Within ML-r2SCAN+rVV10, the vanadium manganese telluride VMn<sub>5</sub>Te<sub>8</sub> [F-43m] is found to have a universal anisotropy index of 0.88.

the barium magnesium phosphide BaMg<sub>2</sub>P<sub>2</sub> [P-3m1] was studied in ML-r2SCAN+rVV10, where its universal anisotropy index equals 0.143.